Estimates from a network trained on simulations for materials that may not exist (not calculations)

Formula	Symmetry	System	Functional	Remark	Result
HfO₂–IrAg interface	-	-	ML-DFT (r2SCAN)	a learned potential made the glass	unrelaxed work of separation 0.73 J/m²
SiO₂–CuSc interface	-	-	ML-DFT (r2SCAN)	a learned potential made the glass; this method failed a lab check	effective work function 3.36 eV
YBa₃Sb₃	C2/c, No. 15	Sb vacancy defect	ML-DD-RSH-CAM	further charges may be stable	transition level above valence band (+1/0) 0.95 eV
AlZrY₂N	P4/mmm, No. 123	neutral Y vacancy defect, yttrium-rich environment	ML-DFT (r2SCAN)	-	formation energy 2.12 eV
Tl₃BaSbBr₇F₉	P2₁, No. 4	-	ML-DFT (r2SCAN)	-	static dielectric constant 9.4
In₀.₆₂₅Al₀.₃₇₅As₀.₅P₀.₅/CdS heterojunction, pseudomorphic on GaAs(001)	-	-	ML-HSE06 with spin–orbit coupling	this method failed a lab check	hole barrier from the first layer into the second 1.10 eV
Zn₂CuRh	Fm-3m, No. 225	Cu_Rh + Rh_Cu antisite pair, charge: 0	ML-DFT (r2SCAN)	-	energy to exchange two nearby atoms 0.06 eV
Al₂O₃–Be₃Bi interface	-	-	ML-DFT (r2SCAN)	a learned potential made the glass; this method failed a lab check	effective work function 3.66 eV
Sn₂InZnBa	I-4m2, No. 119	-	ML-DFT (r2SCAN)	-	formation energy -0.39 eV/atom
In₄Pt₂YCa	P6₃mc, No. 186	-	ML-DFT (r2SCAN)	-	estimated band gap 0.00 eV
α2-Ti₃Al (20-21) on rhombohedral KYS₂ (10-14)	-	-	ML-r2SCAN+rVV10 with HSE06 band edges	this method failed a lab check	electron barrier 0.40 eV
Zn₄TiHfO₈	Imma, No. 74	H interstitial defect	an ML model of the study of a defect (r2SCAN, against HSE06's band edges)	further charges may be stable	defect's formation energy in mid-gap, under the growth that favours it 0.22 eV
Ir	Pm-3n	dilute Ca solute	ML-DFT (r2SCAN)	-	heat of solution from its element 1.01 eV
Mg₂RaSb₂ (111)	P-1, No. 2	from the bulk band edges	ML-DFT (r2SCAN)	-	ionization potential 3.71 eV
Td-WTe₂/Sb₂Te₃ monolayer contact	-	-	ML-r2SCAN+rVV10 with HSE06 band edges	this method failed a lab check	electron barrier 0.29 eV
crystalline Mo3WN4 on amorphous ZrO2	-	-	ML-DFT (r2SCAN)	a learned potential made the glass; this method failed a lab check	effective work function 3.99 eV